Predictions of a model fitted to DFT for real and hypothetical materials

ML-r²SCAN gives Mg2VNi (space group Fm-3m) a reflectance (dip in reflectance) of 49.4 %.

ML-r²SCAN predicts that BaPbNb2O6 (space group P4/mmm) has a reflectance (dip in reflectance) of 3.2 %.

ML-r²SCAN gives TaCrMnC2P (space group P63mc) a reflectance (dip in reflectance) of 45.5 %.

ML-r²SCAN gives Zr9NbAu3Se21 (space group I4/mmm, No. 139) a reflectance (dip in reflectance) of 30.1 %.

ML-r²SCAN gives ScZrNiIr (space group F-43m, No. 216) a reflectance (dip in reflectance) of 34.8 %.

ML-r²SCAN gives Ta2RuAu (space group Pmma, No. 51) a reflectance (dip in reflectance) of 52.5 %.

ML-r²SCAN gives Y7Ga (space group Fm-3m, No. 225) a reflectance (dip in reflectance) of 45.3 %.

ML-r²SCAN predicts that Mg4Zr16Ga15Mo5 (space group P3m1, No. 156) has a reflectance (dip in reflectance) of 49.6 %.